Surrogate-model predictions

Compound; Space group; Case; Method; Result
alpha-Al2O3; R-3c; Mo on Al's site next to Zr on Al's site; surrogate HSE06 hybrid DFT; E_bind (positive if bound) for Mo_{Al} (q = +1) + Zr_{Al} (q = +1) -> (Mo_{Al}–Zr_{Al}) (q = +2) -0.17 eV
zinc-blende SiC; -; In_{Si}–Na_{C} pair; estimated HSE06 hybrid DFT; E_bind (positive if bound) for In_{Si} (q = -1) + Na_{C} (q = +3) -> (In_{Si}–Na_{C}) (q = +2) 2.27 eV
beta-Si3N4; P63/m; interstitial Fe next to interstitial H; estimated HSE06 hybrid DFT; E_bind (positive if bound) for Fe_{i} (q = +1) + H_{i} (q = -1) -> (Fe_{i}–H_{i}) (q = 0) 1.75 eV
c-Si; -; Pd_{Si}–Co_{i} pair; ML-predicted HSE06 hybrid DFT; E_bind (positive if bound) for Pd_{Si} (q = -1) + Co_{i} (q = +1) -> (Pd_{Si}–Co_{i}) (q = 0) 0.97 eV
wurtzite AlN; -; Sn_{Al}–C_{i} pair; ML-estimated HSE06 hybrid DFT; E_bind (positive if bound) for neutral defects 2.15 eV
beta-Ga2O3; -; Hf_{Ga}–Re_{Ga} pair; ML-HSE06 hybrid DFT; E_bind (positive if bound) for E_F at midgap -0.66 eV
ferroelectric orthorhombic HfO2; -; Cd_{Hf}–F_{i} pair; ML-predicted HSE06 hybrid DFT; E_bind (positive if bound) for Cd_{Hf} (q = 0) + F_{i} (q = 0) -> (Cd_{Hf}–F_{i}) (q = 0) 1.1 eV
zircon-type HfSiO4; -; Sb_{Hf}–Sc_{Si} pair; ML-estimated HSE06 hybrid DFT; E_bind (positive if bound) for neutral defects 4.63 eV
diamond-cubic Ge; -; Al_{Ge}–Te_{Ge} pair; ML-estimated HSE06 hybrid DFT; E_bind (positive if bound) for neutral defects 1.59 eV
cubic InP; #216; As_{In}–Si_{In} pair; ML-HSE06 hybrid DFT; E_bind (positive if bound) for E_F at midgap -0.04 eV
alpha-SnO; #129; Nb_{Sn}–Sc_{Sn} pair; estimated HSE06 hybrid DFT; E_bind (positive if bound) for E_F at midgap 0.33 eV
alpha-GaN; -; Si_{Ga}–Y_{Ga} pair; ML-predicted HSE06 hybrid DFT; E_bind (positive if bound) for neutral defects 0.14 eV
InGaZnO4; P2/m; B on In's site next to Ti on Ga's site, an ordered alloy; ML-estimated HSE06 hybrid DFT; E_bind (positive if bound) for E_F at midgap 0.17 eV
zinc-blende SiGe; F-43m; Sn on Si's site next to interstitial Ni, an ordered alloy; ML-estimated HSE06 hybrid DFT; E_bind (positive if bound) for Sn_{Si} (q = 0) + Ni_{i} (q = +1) -> (Sn_{Si}–Ni_{i}) (q = +1) 0.03 eV
ordered Hf0.5Zr0.5O2; #7; Ta_{Zr}–O_{i} pair, chemically ordered alloy; surrogate HSE06 hybrid DFT; E_bind (positive if bound) for E_F at the CBM -0.25 eV
cubic Sc2O3; Ia-3; Li on Sc's site next to N on O's site; ML-predicted HSE06 hybrid DFT; E_bind (positive if bound) for Li_{Sc} (q = -2) + N_{O} (q = +2) -> (Li_{Sc}–N_{O}) (q = 0) 2.01 eV
monoclinic ZrO2; -; Mo_{Zr}–Mn_{i} pair; ML-predicted HSE06 hybrid DFT; E_bind (positive if bound) for Mo_{Zr} (q = +1) + Mn_{i} (q = +2) -> (Mo_{Zr}–Mn_{i}) (q = +3) 0.06 eV
α-CaF2; -; Cd_{Ca}–Y_{Ca} pair; ML-estimated HSE06 hybrid DFT; E_bind (positive if bound) for Cd_{Ca} (q = -2) + Y_{Ca} (q = +1) -> (Cd_{Ca}–Y_{Ca}) (q = -1) 1.27 eV
diamond (C); -; vacancy next to interstitial vanadium; ML-predicted HSE06 hybrid DFT; E_bind (positive if bound) for Vac_{C} (q = -1) + vanadium_{i} (q = +1) -> (Vac_{C}–vanadium_{i}) (q = 0) 7.56 eV
MgO; #225; F_{O}–Hf_{Mg} pair; ML-estimated HSE06 hybrid DFT; E_bind (positive if bound) for neutral defects 0.74 eV
CuAu-I ordered In0.5Ga0.5As; #115; Hf_{Ga}–Fe_{i} pair, chemically ordered alloy; estimated HSE06 hybrid DFT; E_bind (positive if bound) for Hf_{Ga} (q = +1) + Fe_{i} (q = +1) -> (Hf_{Ga}–Fe_{i}) (q = +2) -0.16 eV